Neural-network predictions

We ran ML-r²SCAN on the (10-10) surface of BaCo3NiIr6 (P-3m1) and found that its electron work function is 3.77 eV.

When amorphous Ta0.34Hf0.23N0.43 (3.194 g/cm3) is calculated with ML-r2SCAN+rVV10 (remark: a learned potential made the glass), the energy of formation ΔEf is -0.76 eV/atom.

When Sc2In2Hf2Sb3 (No. 164) is calculated with ML-r²SCAN, the estimated VBM–CBM gap is 0.00 eV.

We ran ML-r²SCAN on a CaAl2/ZnS(001) Schottky contact and found that its interfacial energy is -0.87 J m-2.

When Ti2PbSi3 (No. 59) is calculated with ML-r²SCAN, the plasma frequency is 2.98 eV.

When Bi2FeO4F (No. 123) is calculated with ML-r²SCAN, the electron band mass is 0.85 m_0.

We ran ML-r2SCAN+rVV10 on Rb2SiS3 (No. 12) and found that its effective mass of a hole (m*h) is 3.23 m_0.

We ran ML-r2SCAN+rVV10 with HSE06 band edges on Rb2PbCl6(100)/SrTiO3(110) and found that its VBO (Rb2PbCl6 relative to SrTiO3) is -1.00 eV.